Output of a DFT surrogate for possibly hypothetical materials.

| Compound | Functional | Specific interfacial energy [J m-2] |
|---|---|---|
| CoAl on Si(001) | ML-DFT-r2SCAN | 0.96 |